{"compound": "Sr3PbCl8", "space_group": "I4/mmm", "system": "(001) surface", "method": "ML-r2SCAN+rVV10", "surface energy σ [J m⁻²]": 0.34}
{"compound": "Ba21V2Zn7O10 (barium vanadium zinc oxide)", "space_group": "Immm", "system": "(110) surface plane", "method": "ML-r2SCAN+rVV10", "surface energy σ [J m⁻²]": 0.52}